crystal	space group	functional	permittivity at 633 nm (ε2)
Hf4Zr6As6Se9	P2/m	ML-r2SCAN meta-GGA	8.1
Y14Sn2SbTe7Ir8	C2	ML-r2SCAN meta-GGA	9.4